Surrogate-model predictions

baddeleyite-type HfO₂, pair made of chromium in an interstitial position and hafnium-site lanthanum by ML-estimated HSE06 => complex binding energy ((La_Hf-Crᵢ)• from La_Hf′ + Crᵢ••, positive if bound) 0.81 eV
4H-SiC, pair made of carbon-site vanadium and carbon-site selenium by ML-estimated HSE06 (remark: shallow levels aren't counted) => (0/-) defect level above the top of the valence band 2.91 eV
alpha-Al₂O₃ (R3̄c), pair made of aluminum-site zinc and aluminum-site phosphorus by ML-predicted HSE06 (remark: shallow levels aren't counted) => (-/3-) defect level above the top of the valence band 6.44 eV
monoclinic ZrO₂, pair made of zirconium-site zinc and zirconium-site tin by ML-estimated HSE06 (remark: shallow levels aren't counted) => (+/0) defect level above the top of the valence band 0.59 eV